# Machine-learning estimates for real and hypothetical materials (not calculations)

At the ML model of the study of adsorption in HSE06 (starting from r2SCAN's structures) level, the (10-11) face of rhombohedral Mo3N2 (#166) shows an adsorption energy of H by HSE06 of -1.21 eV.

According to ML-RPBE, the (001) surface of FePt (P4/nmm) has an adsorption energy of CH3 by RPBE of 0.97 eV.

At the ML model of the study of adsorption in HSE06 (starting from r2SCAN's structures) level, the (151) face of orthorhombic Bi2Na2La (#63) shows an adsorption energy of S by HSE06 of -1.50 eV.

According to ML-RPBE, the (001) surface of Y2Ga3Cu27Si12 (I4/mcm) has an adsorption energy of CO by RPBE of -0.66 eV.

According to an ML model of the study of adsorption in HSE06+D4 (starting from r2SCAN's structures), the (100) face of tetragonal Ga2O5 (#82) has an adsorption energy of O by HSE06+D4 of 2.89 eV.

According to an ML model of the study of adsorption in HSE06+D4 (starting from r2SCAN's structures), the (100) face of tetragonal Zn3RhSr (#107) has an adsorption energy of CO by HSE06+D4 of -1.88 eV.

At the ML-DFT (r2SCAN) level, the (100) face of orthorhombic TcPaGe (#62) shows an adsorption energy of F by r2SCAN of -2.30 eV.

According to an ML model of the study of adsorption in HSE06 (starting from r2SCAN's structures), the (112) face of orthorhombic Rh3NbSi2 (#74) has an adsorption energy of CO by HSE06 of -2.04 eV.

According to an ML model of the study of adsorption in HSE06 (starting from r2SCAN's structures), the (103) face of tetragonal NbNiFeO (#129) has an adsorption energy of OH by HSE06 of -1.45 eV.

At the ML-RPBE level, the (001) face of tetragonal Zn4Pt15Ni (#123) shows an adsorption energy of S by RPBE of -1.47 eV.

At the ML-DFT (r2SCAN) level, the (102) face of tetragonal sodium selenoantimonate (#121) shows an adsorption energy of N2 by r2SCAN of 1.95 eV.

At the ML-RPBE level, the (0001) face of trigonal Sn6NiBa2 (#164) shows an adsorption energy of H by RPBE of 0.28 eV.